Estimates from a network trained on simulations (not first-principles results).

Within ML-r2SCAN, the (101) surface of Be2AlGeSiN5 [C2221] is found to have a valence band maximum below the vacuum level of 5.93 eV.